film of Rh2Sb on Ga2AsSb(001)
functional: ML-r²SCAN with HSE06 band edges
remark: this method failed a lab check
n-type Schottky barrier height: 0.2 eV

film of PtSn2 on CdSe(0001)
functional: ML-r²SCAN with HSE06 band edges
remark: this method failed a lab check
n-type Schottky barrier height: 0.0 eV

film of ZrZn2 on GaAs(110)
functional: ML-r²SCAN with HSE06 band edges
remark: this method failed a lab check
n-type Schottky barrier height: 0.5 eV

film of LaPd5 on CdTe(001)
functional: ML-r²SCAN with HSE06 band edges
remark: this method failed a lab check
n-type Schottky barrier height: 0.2 eV

film of TiCu on GaN(10-10)
functional: ML-r²SCAN with HSE06 band edges
remark: this method failed a lab check
n-type Schottky barrier height: 0.6 eV

Ni3Sb on GaN(000-1)
functional: ML-r²SCAN with HSE06 band edges
remark: this method failed a lab check
n-type Schottky barrier height: 1.6 eV

film of Sc3FeC4 on Si(111), with interfacial Al
functional: ML-r²SCAN with HSE06 band edges
remark: this method failed a lab check
n-type Schottky barrier height: 0.4 eV

ZrVSi on In2AsP(001)
functional: ML-r²SCAN with HSE06 band edges
remark: this method failed a lab check
n-type Schottky barrier height: -0.1 eV

YAg on Ge(110)
functional: ML-r²SCAN with HSE06 band edges
remark: this method failed a lab check
n-type Schottky barrier height: 0.5 eV

film of ZrPt3 on 3C-SiC(100)
functional: ML-r²SCAN with HSE06 band edges
remark: this method failed a lab check
n-type Schottky barrier height: 0.7 eV

film of TiNi2Ga on O-terminated diamond(100)
functional: ML-r²SCAN with HSE06 band edges
remark: this method failed a lab check
n-type Schottky barrier height: 3.0 eV

film of Mg on Ga2AsP(110)
functional: ML-r²SCAN with HSE06 band edges
remark: this method failed a lab check
n-type Schottky barrier height: 1.0 eV

film of IrSn2 on 6H-SiC(0001)
functional: ML-r²SCAN with HSE06 band edges
remark: this method failed a lab check
n-type Schottky barrier height: 1.3 eV

film of Ni2In3 on 3C-SiC(110)
functional: ML-r²SCAN with HSE06 band edges
remark: this method failed a lab check
n-type Schottky barrier height: 0.7 eV

NbO on CdZnTe2(001)
functional: ML-r²SCAN with HSE06 band edges
remark: this method failed a lab check
n-type Schottky barrier height: 0.8 eV

film of HfW2 on c-BN(110)
functional: ML-r²SCAN with HSE06 band edges
remark: this method failed a lab check
n-type Schottky barrier height: 3.3 eV

film of Mg3La on AlN(10-10)
functional: ML-r²SCAN with HSE06 band edges
remark: this method failed a lab check
n-type Schottky barrier height: 2.5 eV

Hf5Si3 on AlGaN2(000-1)
functional: ML-r²SCAN with HSE06 band edges
remark: this method failed a lab check
n-type Schottky barrier height: 1.6 eV

film of NbC on c-BN(001)
functional: ML-r²SCAN with HSE06 band edges
remark: this method failed a lab check
n-type Schottky barrier height: 2.8 eV

film of ScRh3 on InGaP2(001)
functional: ML-r²SCAN with HSE06 band edges
remark: this method failed a lab check
n-type Schottky barrier height: 0.7 eV

film of Ti3Pd5 on CdSe(0001)
functional: ML-r²SCAN with HSE06 band edges
remark: this method failed a lab check
n-type Schottky barrier height: -0.4 eV

V3Sb on Si(001), with segregated As
functional: ML-r²SCAN with HSE06 band edges
remark: this method failed a lab check
n-type Schottky barrier height: 0.4 eV

CrSi on Si(001)
functional: ML-r²SCAN with HSE06 band edges
remark: this method failed a lab check
n-type Schottky barrier height: 0.6 eV

film of Mo2B on c-BN(001)
functional: ML-r²SCAN with HSE06 band edges
remark: this method failed a lab check
n-type Schottky barrier height: 3.2 eV